Al$_4$CuPt$_3$Ca$_2$ (P$\bar{4}$m2, No. 115); ML-DFT (r2SCAN); lowest bulk plasmon energy: 14 eV
Ag$_2$Ni$_5$In$_8$Sc (P3, No. 143); ML-DFT (r2SCAN); lowest bulk plasmon energy: 12 eV
Mg$_4$AuNi$_2$ (I4/mmm, No. 139); ML-DFT (r2SCAN); lowest bulk plasmon energy: 12 eV
Ta$_8$Ca$_3$ (Immm, No. 71); ML-DFT (r2SCAN); lowest bulk plasmon energy: 16 eV
GaCu$_2$TiY (Imm2, No. 44); ML-DFT (r2SCAN); lowest bulk plasmon energy: 14 eV
Ga$_4$Cu$_3$Sr$_2$Ge (P$\bar{4}$m2, No. 115); ML-DFT (r2SCAN); lowest bulk plasmon energy: 13 eV
SnAlCa$_2$ (P2$_1$/m, No. 11); ML-DFT (r2SCAN); lowest bulk plasmon energy: 12 eV
Ga$_5$CuMg (P4/mmm, No. 123); ML-DFT (r2SCAN); lowest bulk plasmon energy: 14 eV
LaSnH6 (R-3m); ML-DFT (r2SCAN); lowest bulk plasmon energy: 6 eV
Sn$_2$PdSr$_2$ (C2/m, No. 12); ML-r2SCAN+rVV10; lowest bulk plasmon energy: 12 eV
InU$_2$N$_2$ (Pmmm, No. 47); ML-DFT (r2SCAN); lowest bulk plasmon energy: 14 eV
Ti$_2$CrN$_2$ (R$\bar{3}$m, No. 166); ML-DFT (r2SCAN); lowest bulk plasmon energy: 13 eV
Sc2CrInC (P4/mmm); ML-DFT (r2SCAN); lowest bulk plasmon energy: 14 eV
Ir$_2$YGeSi (P$\bar{3}$, No. 147); ML-DFT (r2SCAN); lowest bulk plasmon energy: 19 eV
LaCo2Ta2 (I4/mmm); ML-DFT (r2SCAN); lowest bulk plasmon energy: 15 eV
Ni5MgLi6 (Immm); ML-DFT (r2SCAN); lowest bulk plasmon energy: 9 eV